Surrogate-model predictions

[ML-HSE06] 4H-SiC (P63mc), complex of La in place of one C atom and an O atom at an interstitial site (remark: shallow levels aren't counted): ε(0/-1) referenced to the valence band edge = 2.19 eV
[ML-predicted HSE06] HfO2 (Pca21), one As atom in place of a host O atom as a nearest neighbour of an empty O lattice site: complex binding energy, As_O(-1) + v_O(0) → As_O–v_O(-1) = 0.71 eV